Surrogate-model predictions

HfSiO4 (I41/amd), Mn migration by the interstitial mechanism, zircon-type, charge +2
functional: surrogate DFT-r2SCAN
migration barrier: 0.37 eV

diamond-cubic silicon, tungsten hopping between interstitial positions, doubly positive
functional: ML-predicted DFT-r2SCAN
migration barrier: 1.63 eV

zinc-blende ZnSe, diffusion of zinc-site manganese via zinc vacancies, doubly negative
functional: surrogate DFT-r2SCAN
migration barrier: 1.32 eV

zinc-blende cadmium telluride, gold hopping between interstitial positions, singly negative
functional: ML-predicted DFT-r2SCAN
migration barrier: 0.73 eV

rhombohedral lithium tantalate, palladium hopping between interstitial positions, doubly positive
functional: ML-DFT-HSE06
migration barrier: 1.89 eV

tetragonal zirconium dioxide, carbon hopping between interstitial positions, net charge +4
functional: ML-predicted DFT-r2SCAN
migration barrier: 1.55 eV

zinc-blende gallium antimonide, diffusion of gallium-site phosphorus via gallium vacancies, singly negative
functional: ML-predicted DFT-r2SCAN
migration barrier: 1.97 eV

α-quartz germania, cadmium hopping between interstitial positions, net charge 0
functional: ML-estimated DFT-HSE06
migration barrier: 0.35 eV

hexagonal lanthana, diffusion of oxygen-site arsenic via oxygen vacancies, triply positive
functional: surrogate DFT-HSE06
migration barrier: 1.68 eV

WSe2 (P63/mmc), Sb migration by the interstitial mechanism, bulk 2H, charge +1
functional: ML-estimated DFT-r2SCAN
migration barrier: 1.11 eV

zinc-blende gallium(III) phosphide, diffusion of phosphorus-site silicon via phosphorus vacancies, net charge 0
functional: surrogate DFT-r2SCAN
migration barrier: 2.71 eV

3C-silicon carbide, diffusion of silicon-site chlorine via silicon vacancies, singly negative
functional: estimated DFT-r2SCAN
migration barrier: 4.56 eV

rock-salt tantalum monocarbide, diffusion of carbon-site vanadium via carbon vacancies
functional: surrogate DFT-r2SCAN
migration barrier: 3.94 eV

zinc-blende aluminum arsenide, tellurium hopping between interstitial positions, doubly positive
functional: ML-estimated DFT-r2SCAN
migration barrier: 1.42 eV

diamond-cubic carbon, ruthenium hopping between interstitial positions, doubly positive
functional: surrogate DFT-HSE06
migration barrier: 3.65 eV

wurtzite zinc(II) oxide, strontium hopping between interstitial positions, doubly positive
functional: ML-predicted DFT-r2SCAN
migration barrier: 0.64 eV

rock-salt magnesia, diffusion of oxygen-site arsenic via oxygen vacancies, singly negative
functional: estimated DFT-r2SCAN
migration barrier: 4.71 eV

SnO2 (P42/mnm), Cd migration by the vacancy mechanism, rutile, on Sn's site, paired with a vacancy of Sn, charge -6
functional: surrogate DFT-HSE06
migration barrier: 2.06 eV

W (Im-3m), Re migration by the vacancy mechanism, bcc, on W's site, paired with a vacancy of W
functional: ML-estimated DFT-r2SCAN
migration barrier: 2.05 eV

β-gallium(III) oxide, diffusion of gallium-site potassium via gallium vacancies, net charge -5
functional: surrogate DFT-HSE06
migration barrier: 2.16 eV

anatase titania, fluorine hopping between interstitial positions, singly positive
functional: ML-DFT-HSE06
migration barrier: 2.02 eV

wurtzite beryllia, germanium hopping between interstitial positions, doubly negative
functional: estimated DFT-r2SCAN
migration barrier: 1.65 eV

θ-aluminum oxide, yttrium hopping between interstitial positions, triply positive
functional: ML-predicted DFT-r2SCAN
migration barrier: 1.42 eV

orthorhombic disilicon dinitride oxide, germanium hopping between interstitial positions, doubly negative
functional: ML-estimated DFT-HSE06
migration barrier: 1 eV

rock-salt zirconium mononitride, diffusion of zirconium-site cadmium via zirconium vacancies
functional: ML-DFT-r2SCAN
migration barrier: 3.2 eV

zinc-blende gallium(III) arsenide, copper hopping between interstitial positions, net charge 0
functional: ML-DFT-r2SCAN
migration barrier: 0.3 eV

orthorhombic yttrium trifluoride, chromium hopping between interstitial positions, singly positive
functional: estimated DFT-r2SCAN
migration barrier: 1.2 eV

zinc-blende boron arsenide, diffusion of boron-site sodium via boron vacancies, singly positive
functional: ML-predicted DFT-HSE06
migration barrier: 3.49 eV

zinc-blende ZnTe, tin hopping between interstitial positions, singly positive
functional: ML-estimated DFT-r2SCAN
migration barrier: 0.84 eV

wurtzite aluminum nitride, manganese hopping between interstitial positions, triply positive
functional: ML-DFT-HSE06
migration barrier: 2.03 eV

zircon-type ZrSiO4, diffusion of oxygen-site arsenic via oxygen vacancies, singly positive
functional: surrogate DFT-r2SCAN
migration barrier: 2.69 eV

garnet Y3Al5O12, sulfur hopping between interstitial positions, doubly negative
functional: estimated DFT-r2SCAN
migration barrier: 1.15 eV